Learned estimates of DFT results for possibly hypothetical materials (not simulated directly)

At the ML-r2SCAN+U level, the (111) monoclinic Sr3V6Mo4O24 surface [C2/m, No. 12] shows a specific surface energy of 0.85 J m-2.